Surrogate-model predictions

Calculations on BaSiN2(010)/K2SO4(001) with surrogate r2SCAN+rVV10 yield a work of separation per unit area of 0.79 J m-2. With surrogate r2SCAN+rVV10, we obtain for Ni3Sn4(001)/TaSi2(0001) a work of separation per unit area of 2.78 J m-2. With surrogate r2SCAN+rVV10, we obtain for Rh(100)/BaTe3(100) (remark: this method failed a lab check: work of separation) a work of separation per unit area of 2.72 J m-2. Calculations on FeP2(010)/Fe2O3(01-12) with surrogate r2SCAN+rVV10 yield a work of separation per unit area of 1.53 J m-2. Calculations on PtCoO2(0001)/Fe4N(110) with surrogate r2SCAN+rVV10 yield a work of separation per unit area of 5.84 J m-2. With surrogate r2SCAN+rVV10, we obtain for Y4C5(100)/CoPt(100) a work of separation per unit area of 2.46 J m-2. Calculations on SiC2N4(100)/RbCl(110) with surrogate r2SCAN+rVV10 yield a work of separation per unit area of 0.62 J m-2. With surrogate r2SCAN+rVV10, we obtain for Pt2B(0001)/BaPbO3(110) (remark: this method failed a lab check: work of separation) a work of separation per unit area of 1.85 J m-2. With surrogate r2SCAN+rVV10, we obtain for ZrIr3(111)/cubic ZrO2(111) (remark: this method failed a lab check: work of separation) a work of separation per unit area of 1.54 J m-2. With surrogate r2SCAN+rVV10, we obtain for Zr2Se(100)/Zn3Mo2O9(001) (remark: this method failed a lab check: work of separation) a work of separation per unit area of 1.47 J m-2. With surrogate r2SCAN+rVV10, we obtain for P21/m TaS3(10-1) on Pnma Ca2SiO4(100) (remark: this method failed a lab check: work of separation) a work of separation per unit area of 0.47 J m-2. Calculations on ZnTiO3(10-14)/ferroelectric orthorhombic ZrO2(100) with surrogate r2SCAN+rVV10 yield a work of separation per unit area of 1.47 J m-2.